Throughout this document, values are a machine-learned model's estimates of what the named functional would produce, not calculations or measurements. Some random noise has been added.

Surrogate HSE06 sequential binding energy (energy with which the preformed neutral cluster holds one further neutral interstitial) for the S interstitial added to the vacancy-centred P3V cluster in silicon: about 2.6 eV.
The value we adopt for the surrogate HSE06 neutral complex binding energy of Ti occupying one Mg site as a nearest neighbour of the Br_O substitutional defect in MgO is -0.4 eV.
Method: surrogate HSE06; property: neutral-pair binding energy; structure: a complex of a substitutional Mn atom and substitutional P on the C site at nearest-neighbour separation in C (Fd-3m); value: 3.57 eV.
Surrogate HSE06 puts the defect-pair binding energy (all species neutral, positive for attraction) for Ru at an interstitial site as a nearest neighbour of an extra O atom between lattice sites in Si2N2O (Cmc21) at 4.7 eV.
According to surrogate HSE06, the attachment energy (one extra neutral interstitial joining a neutral cluster, positive if bound) for the Ru interstitial bound to a vacancy decorated with three Te on adjacent substitutional sites in Si (Fd-3m) equals 1.08 eV.
With exchange and correlation described by surrogate r2SCAN, the segregation energy (negative when the best interface site is more stable than a site inside the semiconductor) for substitutional Zn at the boundary between Ge(110) and a film of Be (remark: an idealized interface) is -1.24 eV.
In the surrogate HSE06 description of a defect pair in TiO2 (I41/amd) with the Cr interstitial next to interstitial Mo (remark: all defects neutral), the pair binding energy is 0.9 eV.
This section concerns a single Pd interstitial at the boundary between Si(111) and a film of CaGe2 (remark: an idealized interface), whose dopant segregation energy in surrogate r2SCAN is -0.6 eV.
Based on surrogate HSE06, the neutral-state binding energy for a pair of adjacent defects in germanium comprising the W interstitial and Si substituting for Ge is estimated at 0.36 eV.
For reference, the surrogate r2SCAN relaxed adhesion energy (work per area to split the interface, minimized over which surface keeps the impurity) for the Ir(111)/rutile-type RuO2(110) interface after the addition of S at 11.5 atoms per nm² (remark: not checked against measurements) is 0.25 J/m².
